Properties predicted by machine learning for materials that may not exist:

According to ML-r²SCAN+rVV10 with HSE06 band edges, the KTaO3(110) (cubic perovskite structure)–Cd(0001) interface has an electron injection barrier of -0.53 eV.
According to ML-r²SCAN+rVV10 with HSE06 band edges, the LaScO3(010) (orthorhombic perovskite structure)–Cr(110) interface has an electron injection barrier of 2.22 eV.
At the ML-r²SCAN+rVV10 with HSE06 band edges level, the LaScO3(001) (orthorhombic perovskite structure)–Cd(0001) interface shows an electron injection barrier of 2.39 eV.
At the ML-r²SCAN+rVV10 with HSE06 band edges level, Ni(111) on BaF2(110) (fluorite structure) shows an electron injection barrier of 3.72 eV.
According to ML-r²SCAN+rVV10 with HSE06 band edges, the PbF2(110) (fluorite structure)–Sr(111) interface has an electron injection barrier of 1.44 eV.
At the ML-r²SCAN+rVV10 with HSE06 band edges level, the Sr-terminated SrHfO3(010) (orthorhombic perovskite structure)–Ir(001) interface shows an electron injection barrier of 2.62 eV.
At the ML-r²SCAN+rVV10 with HSE06 band edges level, Ni(111) on GaPO4(01−12) (berlinite structure) shows an electron injection barrier of 2.54 eV.
According to ML-r²SCAN+rVV10 with HSE06 band edges, the YAlO3(001) (orthorhombic perovskite structure)–Os(0001) interface has an electron injection barrier of 3.67 eV.
According to ML-r²SCAN+rVV10 with HSE06 band edges, the LiCl(001) (rock salt structure)–NiAl(110) interface has an electron injection barrier of 4.51 eV.
According to ML-r²SCAN+rVV10 with HSE06 band edges, the KCl(001) (rock salt structure)–In(101) interface has an electron injection barrier of 2.68 eV.
At the ML-r²SCAN+rVV10 with HSE06 band edges level, Ir(001) on LiNbO3(11−20) (lithium niobate structure) shows an electron injection barrier of 1.47 eV.
According to ML-r²SCAN+rVV10 with HSE06 band edges, the CeO2(111) (fluorite structure)–Cu3Au(111) interface has an electron injection barrier of 0.82 eV.
According to ML-r²SCAN+rVV10 with HSE06 band edges, the Ta3N5(011) (pseudobrookite structure)–Pt(111) interface has an electron injection barrier of 0.57 eV.
At the ML-r²SCAN+rVV10 with HSE06 band edges level, Pb(001) on Si3N4(0001) (β-silicon nitride structure) shows an electron injection barrier of 3.75 eV.
At the ML-r²SCAN+rVV10 with HSE06 band edges level, Ru(0001) on LaGaO3(120) (orthorhombic perovskite structure) shows an electron injection barrier of 2.49 eV.
At the ML-r²SCAN+rVV10 with HSE06 band edges level, the Si3N4(0001) (α-silicon nitride structure)–TiN(001) interface shows an electron injection barrier of 3.60 eV.
According to ML-r²SCAN+rVV10 with HSE06 band edges, the SnO2(110) (rutile structure)–NiAl(110) interface has an electron injection barrier of -0.32 eV.
At the ML-r²SCAN+rVV10 with HSE06 band edges level, the MgCO3(10−14) (calcite structure)–Ga(010) interface shows an electron injection barrier of 2.89 eV.
At the ML-r²SCAN+rVV10 with HSE06 band edges level, the Sr2TiO4(001) (K2NiF4 structure)–Ir(111) interface shows an electron injection barrier of 1.28 eV.
At the ML-r²SCAN+rVV10 with HSE06 band edges level, the BeO(11−20) (wurtzite structure)–Pb(111) interface shows an electron injection barrier of 4.61 eV.
At the ML-r²SCAN+rVV10 with HSE06 band edges level, the Ta3N5(110) (pseudobrookite structure)–Be(0001) interface shows an electron injection barrier of 0.38 eV.
At the ML-r²SCAN+rVV10 with HSE06 band edges level, the LiYF4(112) (scheelite structure)–V(110) interface shows an electron injection barrier of 3.50 eV.
At the ML-r²SCAN+rVV10 with HSE06 band edges level, the BeAl2O4(101) (olivine structure)–Pt(111) interface shows an electron injection barrier of 5.38 eV.
According to ML-r²SCAN+rVV10 with HSE06 band edges, the BaF2(110) (fluorite structure)–Ni(001) interface has an electron injection barrier of 3.48 eV.